ML estimates for real and hypothetical materials.

At the ML-r²SCAN+rVV10 level, Li2BaTe2 [P-3m1] shows a bulk modulus K of 28.5 GPa.
According to ML-hybrid DFT (HSE06), ThZr2O6 [C2/c] has an optical dielectric constant of 4.28.
At the ML-r²SCAN+rVV10 with HSE06 band edges level, monolayer WSi2N4 on In(101) (remark: this method failed a lab check) shows a Schottky barrier height for electrons of 0.76 eV.
At the ML-r²SCAN+rVV10 with HSE06 band edges level, Pd(001) deposited on wolframite-structured InTaO4(010) shows a Schottky barrier height for electrons of 2.33 eV.